Estimates, from a fitted model

ML-estimated band gap [eV]
In₀.₅₆Ga₀.₄₄As | 0.73
triclinic KSrP₃S₉ (P1̄) | 3.25
Ga₁.₅Ge₂Mo₀.₅PbO₈ | 3.50
YTi₄CsO₁₀ | 3.23
Sn₀.₉₄Ge₀.₀₆S | 1.14
CeAgFeP₂ | 0.29
AgBiPbTe₃ | 0.07
PtAs₀.₈₅Ge₀.₁₅S | 0.98
Al₀.₅Ga₁.₅CuO₄ | 2.58
Pb₀.₈Ag₀.₂Se | 0.40
CsGaS2O6 (C2/m) | 5.61
K₂V₂.₄Hf₀.₆O₈ | 2.73
K₃.₂Cs₀.₈Zr₃Se₁₅ | 1.82
Rb2Se4Hg6PtCl10 | 2.40
CsPd₂Cl₄.₇H₀.₃ | 1.96
Ni1.6Cu0.4V2O7 | 2.14
HgGeI | 1.59
Al₁.₃₂Fe₀.₆₈K₂Bi₂O₃Cl₈ | 2.56
HgMnTe2 | 0.82
Nd₂ICN₃ | 2.89
KYbI₃Cl₂ | 2.16
triclinic La₂MoSe₂O₁₀ (P1̄) | 3.57
RbCs2ScI6 | 3.01
Gd₁.₈Yb₀.₂Pt₂O₇ | 1.91
Tb₂Ta₂Ti₃Ag₂O₁₅ | 2.85
Zn(MgN)₂ | 2.06
SrNb0.95Ta0.05NO2 | 1.98
orthorhombic RbSmCdSe₃ (Cmcm) | 2.42
Si0.98Ge0.02O2 (P3121) | 8.51
K₃Y₂P₁₃ | 1.51
Al₀.₅₅Fe₁.₄₅O₃ | 2.27
Os₀.₅₅Ru₀.₄₅AsS | 1.17